C₉H₁₃N₅O₃ (space group P1̄, No. 2), (110) slab; ML-r²SCAN+rVV10; surface energy per unit area: 0.16 J/m²
MnRhPdAg (space group I4̄m2, No. 119), (116) slab; ML-r2SCAN; surface energy per unit area: 1.56 J/m²